Throughout this document, values are a machine-learned model's estimates of what the named functional would produce, not calculations or measurements. Some random noise has been added.

Entry for silicon at a site normally held by Ge at the CuAl2 (relaxed from COD 9012196)/Ge (110) interface (remark: an idealized interface): ML-r2SCAN meta-GGA minimum segregation energy (interface minus semiconductor interior, at the most favourable site) = about 0.1 eV.
For an interstitial vanadium atom at the interface that SiGe (001) forms with WSi2 (remark: an idealized interface), the ML-r2SCAN meta-GGA segregation energy (best interface site versus semiconductor bulk, negative values favour pile-up) is about -2.1 eV.
What does ML-r2SCAN meta-GGA give for the minimum segregation energy (interface minus semiconductor interior, at the most favourable site) of the H_i defect at the Si (110) face beneath a layer of Ni3Ge (Cu3Au type) (remark: an idealized interface)? -1.0 eV.
Method: ML-r2SCAN meta-GGA; property: interface segregation energy (referenced to the dopant inside the semiconductor, negative if the best interface site attracts it); structure: a single chromium interstitial at an interface site in the Mo/SiGe (110) stack (remark: an idealized interface); value: -2.80 eV.
Checked the ML-r2SCAN meta-GGA interfacial segregation energy (energy at the preferred interface site, taking the semiconductor interior as zero) for an interface between Ni3Ge (Cu3Au type) and Si (110) containing a single zinc atom replacing Si (remark: an idealized interface) and got -1.86 eV.
The ML-r2SCAN meta-GGA prediction for the interfacial segregation energy (energy at the preferred interface site, taking the semiconductor interior as zero) of the P_Si substitutional defect at the buried interface of Ta5B6-covered Si (110) (remark: an idealized interface) is about -1.1 eV.
According to ML-r2SCAN meta-GGA, the bulk-to-interface segregation energy for tellurium on the Ge sublattice at the boundary between Ge (001) and a film of ErSi (remark: an idealized interface) equals -2.24 eV.
Based on ML-r2SCAN meta-GGA, the segregation energy per atom (most stable interface position minus a position inside the semiconductor) for an extra zirconium atom between lattice sites at the plane of contact between PtGe and Si (001) (remark: an idealized interface) is estimated at -2.6 eV.
For an interface between Fe (bcc) and Ge (110) containing an extra sulfur atom between lattice sites (remark: an idealized interface), ML-r2SCAN meta-GGA gives the segregation energy per atom (most stable interface position minus a position inside the semiconductor) as -3.30 eV.
Based on ML-r2SCAN meta-GGA, the minimum segregation energy (interface minus semiconductor interior, at the most favourable site) for one copper atom in an interstitial position at an interface site in the V3Ge/Si (111) stack (remark: an idealized interface) is estimated at -1.4 eV.
[ML-r2SCAN meta-GGA] The segregation energy for one iron atom in an interstitial position at the interface of EuSi2 on Ge (110) (remark: an idealized interface) is -5.1 eV.
For the tellurium-on-Si substitution at the interface of PdSi (MnP type) on Si (110) (remark: an idealized interface), ML-r2SCAN meta-GGA gives the interfacial segregation energy as about -1.7 eV.
According to ML-r2SCAN meta-GGA, the interfacial segregation energy (energy at the preferred interface site, taking the semiconductor interior as zero) for a substitutional tellurium atom in the interfacial region of La/Si (001) (remark: an idealized interface) equals -3.5 eV.
The predicted minimum segregation energy (interface minus semiconductor interior, at the most favourable site) for an extra iron atom between lattice sites at the Ge (001) face beneath a layer of PdIn (CsCl type) (remark: an idealized interface), using ML-r2SCAN meta-GGA, is -2.0 eV.
The ML-r2SCAN meta-GGA prediction for the dopant segregation energy of a single zinc atom replacing Ge at the interface that Ge (001) forms with V3Ir (relaxed from COD 1523683) (remark: an idealized interface) is -1.31 eV.
